Estimated by a model fitted to DFT

formula & theory & remark & work of separation [J/m2] \\
\hline
Fe(110) (Im$\bar{3}$m)/RuGa$_{2}$(001) (Fddd) interface & ML-estimated r2SCAN+rVV10 & this method failed a lab check: work of separation & 4.17 \\
Ac$_{2}$O$_{3}$(01$\bar{1}$1) (P$\bar{3}$m1)/Rb$_{2}$HgO$_{2}$(101) (I4/mmm) interface & ML-estimated r2SCAN+rVV10 & - & 0.89 \\
HfRu(100) (Pm$\bar{3}$m)/W(110) (Im$\bar{3}$m) interface & ML-estimated r2SCAN+rVV10 & - & 5.65 \\
TiAl(110) (P4/mmm)/Cu(110) (Fm$\bar{3}$m) interface & ML-estimated r2SCAN+rVV10 & - & 3.09 \\